Estimated by a model fitted to DFT

surrogate r2SCAN+rVV10 predicts that a Pm-3m CoAl(110)/P4/mmm NbIr(110) junction has an ideal work of separation of 5.04 J/m^2.